compound; space group; system; theory; remark; result
Rh2GeO5; P-1; -; ML-r2SCAN; -; ΔEf -1.18 eV atom⁻¹
ScHfPd6; P63/mmc; (10-10) surface; ML-r2SCAN; -; electron work function 4.40 eV
H8 K3 Ta1; C2/c; -; ML-r2SCAN; -; electron effective mass 1.36 mₑ
Ge2 Li2 O9 Si1 Zn2; Cc; -; ML-r2SCAN; -; isotopically pure average lattice thermal conductivity at 300 K (r2SCAN, BTE) 6.7 W/m·K
C3 S1 Ti4; P63/mmc; (0001)-oriented surface; ML-r2SCAN; -; electron work function 5.22 eV
a-SrAlGeOx (Sr:Al:Ge = 48:45:7); -; -; ML-r2SCAN; a learned potential made the glass; predicted Eg including tail states 3.69 eV
K3AgH4; Pmn21; -; ML-r2SCAN; -; predicted energy band gap 3.20 eV
junction between Ga0.1875Al0.8125As and Al0.6875In0.3125P on a (001) Al0.125Ga0.875As substrate; -; -; ML-HSE06 + spin-orbit coupling; this method failed a lab check; conduction band lineup (In0.3125Al0.6875P measured from Al0.8125Ga0.1875As) -0.24 eV
S6 Sc5 Se2; P4332; -; ML-r²SCAN+rVV10; -; bare plasma frequency ωpl 1.67 eV
Ca2 Na1 O6 Re1; P21/c; -; ML-r2SCAN; -; compression modulus 96 GPa
C2H4Cl2Pt; P-1; -; ML-r²SCAN+rVV10; -; mh 5.7 mₑ
Ba12 F3 Ge4 N2 Sr1; Fmm2; -; ML-r²SCAN+rVV10; -; shear modulus μ 19.9 GPa
Zn3V/a-HfO2 interface; -; -; ML-r2SCAN; "a learned potential made the glass; this method failed a lab check"; effective metal work function 3.80 eV
MgS; R3m; interstitial S; ML-r²SCAN with HSE06 band edges; further charges may be stable; (+1/0) thermodynamic transition level above the valence band edge 0.78 eV
Fe1 Na1 Nb1 S3; P21/m; -; ML-r2SCAN; -; electron effective mass 0.91 mₑ
a-Si–As–Se (9 at.% Si, 10 at.% As and 81 at.% Se); -; -; ML-r²SCAN with HSE06's shift; "a learned potential made the glass; this method failed a lab check"; predicted Tauc band gap 1.60 eV
a-Co–Si (55 at.% Co and 45 at.% Si); -; -; ML-r2SCAN; a learned potential made the glass; energy of formation -0.21 eV atom⁻¹
Mg1 Pd2 Sr1; P63/mmc; -; ML-r2SCAN; -; bare plasma frequency ωpl 5.02 eV
Mn3Nb2Co11Ir2Rh4; P-62m; -; ML-r2SCAN; -; shear modulus μ 85 GPa
Al1 Cu3; Fm-3m; (111)-oriented surface; ML-r2SCAN; -; O adsorption energy (r2SCAN) -0.49 eV
Al2 Ga3 Y1; P-4b2; -; ML-r2SCAN; -; bare plasma frequency ωpl 5.08 eV
Ti3Al7Ge2; C2/m; -; ML-r2SCAN; -; compression modulus 115 GPa
Co1 Fe4 In3 O12; P63/mmc; -; ML-r²SCAN+U and HSE06; -; static relative permittivity 15.6
cubic samaria; -; Sm vacancy hopping, ion charge: 3, path: the easiest; ML-r²SCAN on a learned potential's paths; -; barrier height for migration 2.49 eV